Values estimated by a neural network for possibly hypothetical materials:

At the ML-r²SCAN level, ScZr2TiBi2 (space group I4mm) shows an interband ε2 at 0.75 eV of 35.7. At the ML-r²SCAN level, Sc2Zn(SO4)2(TeO3)2 (space group P-1) shows a m*_DOS (electrons) of 5.7 mₑ. According to ML-HSE06, CdGeSH2 (space group Cmcm) has an estimated band gap in the presence of spin-orbit coupling of 1.99 eV. According to ML-r²SCAN, ZnGe2Ga6 (space group P2/m) has an intensity reflection coefficient at 550 nm of 74.9 %.